{"formula": "ReRu6Ga5", "sg": "R3", "xc": "ML-r2SCAN", "predicted electronic band gap [eV]": 0.00}
{"formula": "triclinic C4H6CdO6", "sg": "P-1", "xc": "ML-GW (G₀W₀@r2SCAN)", "predicted electronic band gap [eV]": 6.70}
{"formula": "trigonal La2 Nb1 O4", "sg": "P3", "xc": "ML-HSE06", "predicted electronic band gap [eV]": 0.96}
{"formula": "monoclinic B12 Ba1 Ca2 O21", "sg": "Pm", "case": "B–Ca antisite pair, charge: 0", "xc": "ML-r2SCAN", "ΔE for site exchange of a nearby atom pair [eV]": 4.52}
{"formula": "monoclinic ordered Mg2Zr0.5Ti2.5O8", "sg": "Cm", "xc": "ML-r2SCAN", "remark": "without LO-TO splitting", "highest optical phonon frequency at Γ [cm^-1]": 777}
{"formula": "tetragonal Al4 Ce1 P2", "sg": "P4_2/mnm", "case": "neutral vacant P site (Va_{P}), in the phosphorus-rich limit", "xc": "ML-r2SCAN", "formation enthalpy [eV]": 2.72}
{"formula": "CdNi on top of a-ZrO2", "xc": "ML-r2SCAN", "remark": "a learned potential made the glass; this method failed a lab check", "effective workfunction Φ_eff [eV]": 3.89}
{"formula": "HfO2-La2O3-Nb2O5 glass (molar ratio 57.1:27.9:15)", "xc": "ML-r2SCAN+rVV10", "remark": "a learned potential made the glass", "mass density [g/cm^3]": 7.07}
{"formula": "monoclinic Al2 Ga1 P3", "sg": "Cc", "xc": "ML-r2SCANh", "electronic contribution to the dielectric constant": 7.74}
{"formula": "P2O5-Al2O3-La2O3 glass (molar ratio 56:25:19)", "xc": "ML-r2SCAN+rVV10", "remark": "a learned potential made the glass", "mass density [g/cm^3]": 3.35}
{"formula": "C49-TiSi2 on β-Ga2O3(100)", "xc": "ML-r2SCAN", "interfacial energy per unit area (γ_int) [J/m^2]": -1.55}
{"formula": "CuGaO2", "sg": "R-3m", "case": "Cu and Ga on each other's sites, charge: 0", "xc": "ML-r2SCAN", "ΔE for site exchange of a nearby atom pair [eV]": 2.92}
{"formula": "cubic Cu1 Pt4 Y1", "sg": "F-43m", "xc": "ML-r2SCAN", "formation energy per atom [eV/atom]": -0.70}
{"formula": "triclinic Rb1 S2 Sb1", "sg": "P-1", "xc": "an ML model of an optimally tuned hybrid with spin-orbit coupling", "predicted electronic band gap [eV]": 3.17}
{"formula": "monoclinic Bi1 Ca1 Li1 Se3", "sg": "P2_1/m", "xc": "ML-r2SCAN+rVV10", "remark": "without LO-TO splitting", "highest optical phonon frequency at Γ [cm^-1]": 316}
{"formula": "rhombohedral Al6 O12 W1", "sg": "R-3", "xc": "ML-r2SCAN", "electronic dielectric permittivity ε_el (r2SCAN meta-GGA)": 3.87}